an ML model of a dielectric-dependent hybrid + spin-orbit coupling gives PbTiO3/BiAl0.25Sc0.75O3 on SrTiO3(001) (remark: this method failed a lab check) a hole barrier from the first layer into the second of 0.17 eV.
an ML model of a dielectric-dependent hybrid + spin-orbit coupling gives the junction between LaAlxY1−xO3 (x = 0.25) and BaxSr1−xTiO3 (x = 0.5) grown on PrScO3(001) (remark: this method failed a lab check) a hole barrier from the first layer into the second of -0.38 eV.
an ML model of a dielectric-dependent hybrid + spin-orbit coupling predicts that the junction between β-(InxGa1−x)2O3 (x = 0.125) and β-AlGaO3 grown on β-Al1.5In0.5O3(010) (remark: this method failed a lab check) has a hole barrier from the first layer into the second of -0.02 eV.
an ML model of a dielectric-dependent hybrid + spin-orbit coupling gives the junction between BiScO3 and SrxCa1−xTiO3 (x = 0.5) grown on BiAl0.5Lu0.5O3(001) (remark: this method failed a lab check) a hole barrier from the first layer into the second of 0.86 eV.
an ML model of a dielectric-dependent hybrid + spin-orbit coupling predicts that the junction between PbTiO3 and BaTiO3 grown on LaAlO3(001) (remark: this method failed a lab check) has a hole barrier from the first layer into the second of 1.04 eV.
an ML model of a dielectric-dependent hybrid + spin-orbit coupling predicts that the junction between La0.5Bi0.5Al0.5Sc0.5O3 and KxAg1−xNbO3 (x = 0.5) grown on CaZr0.75Hf0.25O3(001) (remark: this method failed a lab check) has a hole barrier from the first layer into the second of 0.21 eV.
an ML model of a dielectric-dependent hybrid + spin-orbit coupling gives AgNb0.75Sb0.25O3/SrZrO3 on SrTiO3(001) (remark: this method failed a lab check) a hole barrier from the first layer into the second of 1.04 eV.
an ML model of a dielectric-dependent hybrid + spin-orbit coupling predicts that the junction between KTaO3 and KTaxNb1−xO3 (x = 0.25) grown on SrTiO3(001) (remark: this method failed a lab check) has a hole barrier from the first layer into the second of -0.15 eV.
an ML model of a dielectric-dependent hybrid + spin-orbit coupling gives the junction between NaSbO3 and Ba0.5Pb0.5Sn0.25Ti0.75O3 grown on NaNbO3(001) (remark: this method failed a lab check) a hole barrier from the first layer into the second of -1.74 eV.
an ML model of a dielectric-dependent hybrid + spin-orbit coupling gives the junction between LaGaxY1−xO3 (x = 0.25) and PbSnO3 grown on SrTi0.5Ge0.5O3(001) (remark: this method failed a lab check) a hole barrier from the first layer into the second of -0.44 eV.
an ML model of a dielectric-dependent hybrid + spin-orbit coupling gives the junction between β-Al1.5In0.25Ga0.25O3 and β-(AlxGa1−x)2O3 (x = 0.625) grown on β-Al0.75In0.5Ga0.75O3(010) (remark: this method failed a lab check) a hole barrier from the first layer into the second of -0.14 eV.
an ML model of a dielectric-dependent hybrid + spin-orbit coupling gives SrHfO3/PbHfO3 on BaHf0.75Ge0.25O3(001) (remark: this method failed a lab check) a hole barrier from the first layer into the second of -1.21 eV.